Properties predicted by machine learning for known or invented materials.

Task: estimate the ML-r2SCAN result for amorphous In42Zr25Zn25Ga8 oxide (remark: a learned potential made the glass).
Answer: zero-frequency dielectric constant 17

Task: estimate the ML-r²SCAN+rVV10 result for CaO2H2(0001)/FeAs2(101) (remark: this method failed a lab check).
Answer: work of separation 0.4 J m-2

Task: estimate the ML-HSE06 result for F vacancy in Na2SnH2F8 (C2/m) (remark: further charges may be stable).
Answer: (0/−1) CTL above the VBM 5.9 eV

Q: What does ML-r2SCAN give for the Ti host with Ca solute at T = 600 K?
A: The Gibbs energy of GB segregation is -0.3 eV.